# Learned estimates of DFT results for materials that may not exist (not calculations)

With ML-r²SCAN, we obtain for orthorhombic CoAsO3 [#62] (300 K) a median phonon scattering time for heat-carrying modes of 5.3 ps.